Calculated results with some random noise added

monoclinic ZrO2, Si-on-Zr substitution next to the F interstitial
functional: approximate HSE06
remark: Si_Zr–F_i can rearrange into a lower defect; the host may rearrange around Si_Zr–F_i(+2); F_i(+1) can rearrange into a lower defect; F_i can rearrange into a lower defect
pair binding energy for a Fermi level at the host's own trapped hole's level: 0.53 eV